## I4/mcm V₅Si₃ (100) on Cm AlGa₃N₄ (010) [wurtzite (11-20)]
ML-r2SCAN+rVV10 with HSE06 band edges results
remark: this method failed a lab check
Schottky barrier Φn: 1.30 eV